Properties predicted by machine learning

Crystal	Symmetry	Case	Functional	VBM depth below vacuum [eV]
Pb5SnS6	C2/m	(20-1) surface	ML-r²SCAN+rVV10	4.33
(111)-oriented stannite-type copper magnesium tin selenide surface	-	-	ML-r²SCAN+rVV10	5.26